Surrogate-model predictions

## wurtzite GaN, pair made of W substituting for Ga and O substituting for N (W_Ga–O_N)
ML-HSE06 hybrid DFT results
E_bind (positive means attraction) for O_N⁺¹ + W_Ga⁺² ⇌ (O_N-W_Ga)⁺³: -1.25 eV

## ZB InP, pair made of the P vacancy and Sb substituting for In (V_P–Sb_In)
estimated HSE06 hybrid DFT results
E_bind (positive means attraction) for Sb_In⁺¹ + V_P⁰ ⇌ (Sb_In-V_P)⁺¹: 1.42 eV

## Al2O3 (C2/m), As migration by the interstitial mechanism, θ-phase, charge +1
surrogate r2SCAN meta-GGA results
migration barrier: 0.41 eV

## monoclinic HfO2 (P21/c), Cu on Hf's site next to Sn on Hf's site
ML-HSE06 hybrid DFT results
remark: shallow levels aren't counted
E_CBM - E(0/+1): 5.16 eV